Approximate values from a learned model for known or invented materials

Calculations on tetragonal Ga20InNa3S32 in I-42m, #121 with ML-HSE yield a formation energy of -0.8 eV per atom.

With ML-r²SCAN, we obtain for Sn5V3O12F in P63/m a static dielectric constant of 22.

With ML-r2SCAN+rVV10 with HSE06 band edges, we obtain for orthorhombic GeS(100) on tetragonal CuAlTe2(001), fit 2 a valence offset (film less substrate) of 0.7 eV.

Calculations on the orthorhombic SrSn(010)/InSe(0001) [P6_3/mmc] interface with ML-r2SCAN+rVV10 with HSE06 band edges (remark: this method failed a lab check) yield an electron barrier of -0.2 eV.

With ML-r²SCAN, we obtain for a crystalline Nb3HfC4/amorphous HfSiO4 gate stack, with 2 O/nm² at the interface (remark: a learned potential made the glass) a unrelaxed work of separation of 2.1 J/m².

With ML-HSE, we obtain for monoclinic Mo3La2O12 in C2/c, #15 an electronic permittivity of 3.6.

Calculations on a CuAl contact on ZnS(001) with ML-r2SCAN with HSE06 band edges (remark: this method failed a lab check) yield an electron barrier of 1.1 eV.

Calculations on orthorhombic GaY2Si3 in Imm2, #44 with ML-r²SCAN (remark: without LO-TO splitting) yield a highest zone-center phonon of 423 cm⁻¹.